Surrogate-model predictions

ML-predicted r2SCAN+rVV10 run on Ta2C(0001)/Hf2N2S(0001) stack (remark: this method failed a lab check: work of separation) finished: ideal work of separation (W_sep) = 3.49 J/m2
ML-predicted r2SCAN+rVV10 run on Fm-3m Ir(111) on Pnma GeSe(100) (remark: this method failed a lab check: work of separation) finished: ideal work of separation (W_sep) = 2.01 J/m2
ML-predicted r2SCAN+rVV10 run on LaTaO4(100)/Rb2Se(110) stack finished: ideal work of separation (W_sep) = 0.93 J/m2
ML-predicted r2SCAN+rVV10 run on TaN(10-11) (P-62m)/cubic HfO2(111) stack (remark: this method failed a lab check: work of separation) finished: ideal work of separation (W_sep) = 1.98 J/m2
ML-predicted r2SCAN+rVV10 run on Sr(0001)/ScB2(11-20) stack finished: ideal work of separation (W_sep) = 1.96 J/m2
ML-predicted r2SCAN+rVV10 run on MnBi(10-10)/LaYO3(001) stack (remark: this method failed a lab check: work of separation) finished: ideal work of separation (W_sep) = 1.3 J/m2
ML-predicted r2SCAN+rVV10 run on YAg(100)/PdCu3(110) stack finished: ideal work of separation (W_sep) = 4.1 J/m2
ML-predicted r2SCAN+rVV10 run on Rh(100)/RbF(100) stack (remark: this method failed a lab check: work of separation) finished: ideal work of separation (W_sep) = 0.43 J/m2